Machine-learning estimates, not calculations

Calculations on Cu migration by the interstitial mechanism in Al2O3 in C2/m (θ-phase, charge +2) with ML-predicted DFT-r2SCAN yield a migration barrier of 0.33 eV.
Calculations on Si interstitial migration in rhombohedral LiTaO₃ (q=+4) with estimated DFT-r2SCAN yield a migration barrier of 2.1 eV.
With surrogate DFT-r2SCAN, we obtain for diffusion of O-site I via O vacancies in hexagonal La₂O₃ (q=+3) a migration barrier of 1.92 eV.
Calculations on diffusion of N-site P via N vacancies in AlN (q=-1) with ML-estimated DFT-r2SCAN yield a migration barrier of 4.95 eV.